The following values are all machine-learning estimates of the named functional's results, rather than calculations or measurements. Some random noise has been added.

Question: For Ir2Si on SiGe(110) with the bismuth-on-Si substitution at the interface (remark: an idealized interface), what is the dopant segregation energy in surrogate r2SCAN? Answer: about -1.3 eV.
We report the surrogate r2SCAN interfacial segregation energy for an extra sodium atom between lattice sites at the interface of Si(001) with an overlayer of Au3Cu (remark: an idealized interface) as about -2.51 eV.
Evaluating the segregation energy for substitutional zinc on the Si site at the junction of Gd3Si5 and SiGe(110) (remark: an idealized interface) with surrogate r2SCAN gives -1.5 eV.
With exchange and correlation described by surrogate r2SCAN, the bulk-to-interface segregation energy for indium at a site normally held by Si placed at the C49-TiSi2-on-SiGe(001) interface (remark: an idealized interface) is -0.97 eV.
Modelling germanium occupying one Si site at the a-Sc0.8Y0.2O1.5/Si(001) interface (remark: an idealized interface; a learned potential made the glass) with surrogate r2SCAN, one finds that the segregation energy is 0.0 eV.
In the case of one manganese atom in an interstitial position at an interface site in the MoSi2 (MoSi2 type)/Ge(001) stack (remark: an idealized interface), the interfacial dopant segregation energy from surrogate r2SCAN is about -4.01 eV.
Going by surrogate r2SCAN, the segregation energy (best interface site versus semiconductor bulk, negative values favour pile-up) for substitutional tin on the Ge site at the Ge(110) face beneath a layer of Mo (remark: an idealized interface) should be -0.6 eV.
Surrogate r2SCAN bulk-to-interface segregation energy for the Ru/Ge(110) heterointerface hosting the Mo_i defect (remark: an idealized interface): -4.3 eV.
For the IrSi/SiGe(110) interface with the Zr_i defect (remark: an idealized interface), the bulk-to-interface transfer energy (dopant energy at the best interface site minus that in the semiconductor) expected from surrogate r2SCAN is -2.8 eV.
